- Cu3LaSi (P4/nmm, no. 129): ML-r2SCAN ε_2^inter(5 eV) 7.85
- Ca2SAu3Sb4 (P-4m2): ML-r2SCAN+rVV10 ε_2^inter(5 eV) 6.44
- MnPdZr (Immm, no. 71): ML-r2SCAN ε_2^inter(5 eV) 8.7
- La2Ga3Al (Fmmm): ML-r2SCAN ε_2^inter(5 eV) 9.7
- ordered Ba0.125Sr0.5Ca0.375 (P4/mmm, no. 123): ML-r2SCAN ε_2^inter(5 eV) 1.83
- IrSnV6 (Pm-3, no. 200): ML-r2SCAN ε_2^inter(5 eV) 10.0
- As2InLa (P4/mmm, no. 123): ML-r2SCAN+rVV10 ε_2^inter(5 eV) 7.97
- ordered Sr0.6Ca0.4Zn (P63/mmc, no. 194): ML-r2SCAN+rVV10 ε_2^inter(5 eV) 3.46
- AsTe6Ti2 (C2/m, no. 12): ML-r2SCAN+rVV10 ε_2^inter(5 eV) 7.18
- CoLu2Mg6Nb2Ni3 (Pc, no. 7): ML-r2SCAN ε_2^inter(5 eV) 5.59
- Sr2Zn4AuGe3 (P-4m2): ML-r2SCAN ε_2^inter(5 eV) 6.54
- YV5 (P-62m): ML-r2SCAN ε_2^inter(5 eV) 7.61
- Li2S8TiV3 (R-3m, no. 166): ML-r2SCAN+U ε_2^inter(5 eV) 7.03
- CaGaBi2 (P4/mmm): ML-r2SCAN+rVV10 ε_2^inter(5 eV) 5.37
- BLaNi2Pt (Imma, no. 74): ML-r2SCAN ε_2^inter(5 eV) 7.76
- B2Co5Cu6La2Rh3 (P4mm, no. 99): ML-r2SCAN ε_2^inter(5 eV) 7.23